Neural-network predictions for known or invented materials.

TaThN3 (space group #31) / ML-r²SCAN / optical dielectric constant calculated with r2SCAN: 11
MgBi2O5 (space group #61) / ML-HSE / electronic dielectric constant: 4.9
Tl3BiF6 (space group C2/m) / ML-HSE / electronic dielectric constant: 3.3
NaCaAl2ZnSiN5 (space group P21/m) / ML-r²SCAN / optical dielectric constant calculated with r2SCAN: 4.6
AgBSb2PbS6 (space group Fdd2) / ML-r²SCAN / optical dielectric constant calculated with r2SCAN: 9
NbTaLi2O6 (space group #57) / ML-r²SCAN / optical dielectric constant calculated with r2SCAN: 4.8
Cd2Sn3P8 (space group R-3) / ML-r²SCAN / electronic dielectric constant: 12
Ca2Sc2O5 (space group Ima2) / ML-HSE / electronic dielectric constant: 3.5